Surrogate-model predictions

{"formula": "NiAl(110) bonded to Ca-ended orthorhombic perovskite-type CaTiO3(010)", "xc": "ML-r²SCAN+rVV10", "remark": "this method failed a lab check: a work of adhesion's change between two substrates", "separation work [J m-2]": 0.98}